Surrogate-model predictions

- polar orthorhombic HfO₂ (Pca2₁), Seᵢ diffusion, neutral: estimated r²SCAN migration barrier 1.02 eV
- 4H-SiC (P6₃mc), C-site S neighboring C-site In (S_C–In_C): ML-estimated HSE06 (remark: shallow levels aren't counted) ε(0/+1) − E_v 2.93 eV
- quartz (SiO₂) (P3₂21), Na at an interstitial site neighboring Si-site As (Naᵢ–As_Si): ML-predicted HSE06 (remark: shallow levels aren't counted) E_c − ε(0/+1) 4.78 eV
- cubic Sc2O3 (Ia-3), Re on Sc's site next to interstitial Cu: ML-predicted HSE06 association energy for (Re_Sc-Cuᵢ)⁺⁵ from Re_Sc⁺³ + Cuᵢ⁺² (energy cost of separating the pair) -1.21 eV
- AlN, Al-site Zn neighboring N-site As (Zn_Al–As_N): surrogate HSE06 association energy for neutral defects (energy cost of separating the pair) 1.63 eV
- beta-Ga₂O₃, O vacancy neighboring Ga-site Mo (V_O–Mo_Ga): ML-HSE06 (remark: shallow levels aren't counted) ε(+1/+2) − E_v 2.34 eV
- tetragonal ZrO₂ (P4₂/nmc), Siᵢ diffusion, -2 charge state: estimated r²SCAN migration barrier 1.26 eV
- GaN, Ga-site Sr neighboring Ga-site C (Sr_Ga–C_Ga): estimated HSE06 association energy for neutral defects (energy cost of separating the pair) 3.91 eV
- alpha-Al₂O₃ (R-3c), Cu at an interstitial site neighboring O on the Al site (Cuᵢ–O_Al): ML-HSE06 (remark: shallow levels aren't counted) ε(-2/-1) − E_v 4.99 eV